{"formula": "crystalline Mo₃NbC₄/a-HfO₂ interface", "xc": "ML-DFT (r2SCAN)", "remark": "a learned potential made the glass; this method failed a lab check", "effective workfunction Φ_eff [eV]": 4.31}
{"formula": "non-crystalline 56TiO₂–44TeO₂ (mol%)", "xc": "ML-r2SCAN+rVV10", "remark": "a learned potential made the glass", "elastic modulus [GPa]": 70}
{"formula": "non-crystalline Nb₅₂B₃₇P₁₁", "xc": "ML-DFT (r2SCAN)", "remark": "a learned potential made the glass", "mass density (ρ) [g/cm³]": 7.02}
{"formula": "La₁₀Ge₃Bi₃", "sg": "P2₁/m, no. 11", "case": "(100) surface", "xc": "ML-DFT (r2SCAN)", "r²SCAN adsorption energy of H₂O [eV]": -1.03}
{"formula": "Nd₃AsS₂", "sg": "C2/m, no. 12", "case": "(131) surface", "xc": "ML-DFT (r2SCAN)", "specific surface energy [J/m^2]": 0.68}
{"formula": "Ni₂PaSe₃", "sg": "Cc, no. 9", "case": "nickel vacancy", "xc": "ML-r2SCAN with HSE06 band edges", "remark": "further charges may be stable", "(0/-) thermodynamic transition level above the valence band edge [eV]": 0.23}
{"formula": "CaGe₂ZrO₆", "sg": "P2₁, no. 4", "case": "(100) surface", "xc": "ML-DFT (r2SCAN)", "VBM depth below vacuum [eV]": 6.05}
{"formula": "Ba₂CdBi₂", "sg": "Cmc2₁, no. 36", "case": "tellurium dopant on a bismuth site", "xc": "ML-r2SCAN+rVV10 with HSE06 band edges", "remark": "further charges may be stable", "(+/0) thermodynamic transition level above the valence band edge [eV]": 0.54}
{"formula": "RbCuS₄", "sg": "P2₁2₁2₁, no. 19", "xc": "ML-r2SCAN+rVV10, quasi-harmonic to first order", "r2SCAN-calculated average linear thermal expansivity at T = 300 K [ppm/°C]": 24.8}
{"formula": "non-crystalline 61HfO₂–39SrO (mol%)", "xc": "ML-r2SCAN with HSE06's shift", "remark": "a learned potential made the glass; this method failed a lab check", "estimated Tauc gap energy E_T [eV]": 5.45}
{"formula": "K₃AlMo₂O₉", "sg": "Cmcm, no. 63", "xc": "ML-DFT (r2SCAN)", "ΔE_f [eV/atom]": -2.42}
{"formula": "CsTlP2S6", "sg": "Pmmn", "xc": "ML-DFT (r2SCAN)", "estimated band gap E_g [eV]": 2.52}
{"formula": "NaBr (110) on AgAlO₂ (101̄0), lattice match 2", "xc": "ML-r2SCAN+rVV10 with HSE06 band edges", "band offset VBM(NaBr) − VBM(AgAlO₂) [eV]": -0.74}
{"formula": "Ba₂BiCoO₅", "sg": "P2₁/c, no. 14", "xc": "ML-r2SCAN+U and HSE06", "static dielectric constant ε_0": 18.9}
{"formula": "TlNbF₈", "sg": "P1̄, no. 2", "xc": "ML-hybrid DFT (HSE06)", "estimated band gap E_g [eV]": 5.12}
{"formula": "Hf₄Zn₃CdO₁₂", "sg": "Pnma, no. 62", "case": "neutral oxygen vacancy, under oxygen-rich conditions", "xc": "ML-DFT (r2SCAN)", "formation energy E_f [eV]": 4.95}